Machine-learned estimates follow: all values approximate what the named method would give, and none is a calculation or measurement. Some random noise has been added.

Applied to Be on the Si sublattice at an interface site in the TiCr2/Si(111) stack (remark: an idealized interface), ML-estimated r2SCAN gives the bulk-to-interface transfer energy (dopant energy at the best interface site minus that in the semiconductor) as -2.0 eV.
[ML-estimated r2SCAN] The segregation energy (best interface site versus semiconductor bulk, negative values favour pile-up) for the Se_Si substitutional defect at the interface that Si(001) forms with TiGa3 (relaxed from COD 1533859) (remark: an idealized interface) is -1.43 eV.
Based on ML-estimated r2SCAN, the dopant segregation energy for a single P atom replacing Si placed at the Na (bcc)-on-Si(110) interface (remark: an idealized interface) is estimated at about -1.6 eV.
The ML-estimated r2SCAN functional places the interface segregation energy for the N interstitial at the buried interface of amorphous Ba0.8La0.2O1.1-covered Si(001) (remark: an idealized interface; a learned potential made the glass) at -3.4 eV.
What does ML-estimated r2SCAN give for the segregation energy (final minus initial energy as the dopant leaves the semiconductor interior for the best interface site) of one S atom in place of a host Si atom sitting between the NbO film and the Si(111) surface (remark: an idealized interface)? about -3.1 eV.
Checked the ML-estimated r2SCAN bulk-to-interface segregation energy for a substitutional Be atom placed at the Au-on-Si(110) interface (remark: an idealized interface) and got about -1.0 eV.
The ML-estimated r2SCAN number for the segregation energy per dopant atom of a single C atom replacing Si at the plane of contact between Lu3Si5 (AlB2 type with ordered vacancies) and Si(111) (remark: an idealized interface) is 0.6 eV.
Method: ML-estimated r2SCAN; property: segregation energy (energy change on moving the dopant from inside the semiconductor to its most stable interface site); structure: an interstitial O atom located at the Ge(001)/PdSi (MnP type) boundary (remark: an idealized interface); value: -0.5 eV.
Here the solute segregation energy (energy with the dopant at its preferred interface site less that with it in the semiconductor) for C substituting for Si at the TiB/Si(001) interface (remark: an idealized interface) is given by ML-estimated r2SCAN as about -0.78 eV.
In the case of the Na (bcc)/Si(110) interface with C at a site normally held by Si (remark: an idealized interface), the best-site segregation energy (interface minus semiconductor interior) from ML-estimated r2SCAN is -0.6 eV.
In the ML-estimated r2SCAN description of As substituting for Si in the interfacial region of IrSn/Si(001) (remark: an idealized interface), the interface segregation energy (lowest-energy interface site minus semiconductor bulk site) is about -0.7 eV.
